Machine-learning estimates, not calculations

Within surrogate r2SCAN+rVV10, LaCu2(10-11) with a ThGe(100) overlayer is found to have a work per unit area to separate the interface into two free surfaces of 1.9 J m⁻².

Within surrogate r2SCAN+rVV10, Ni3Si(111) with a MoP(0001) overlayer is found to have a work per unit area to separate the interface into two free surfaces of 4.84 J m⁻².

MgB2(10-10) with a Ti2GaN(10-11) overlayer was studied in surrogate r2SCAN+rVV10, where its work per unit area to separate the interface into two free surfaces equals 3.63 J m⁻².

P6422 TaSi2(0001) on F-43m CdS(110) was studied in surrogate r2SCAN+rVV10 (remark: this method failed a lab check: work of separation), where its work per unit area to separate the interface into two free surfaces equals 1.36 J m⁻².